These calculated values have been blurred a little, so none is exact

The (La_Hf + Sr_Hf) complex in polar orthorhombic hafnium dioxide (Pca21) was studied in approximate HSE06 (remark: the host may rearrange around La_Hf–Sr_Hf(0)), where its binding energy Eb (> 0 is attractive) for neutral pair from neutral constituents equals -0.03 eV. The (Si_Al + H_i) complex in theta-aluminium oxide was studied in approximate HSE06, where its (0/2+) thermodynamic transition level below the conduction band edge equals 2.69 eV.